Estimates, from a fitted model

Note that the room-temperature ML-estimated C13 of AuFI is 16.8 gigapascals.